Compound	Space group	System	Functional	Formation energy E_f [eV]
Ag22Cu8TiNb8MoTe36Se4	P-4	neutral Cu vacancy, Cu-rich	ML-r2SCAN+rVV10	0.95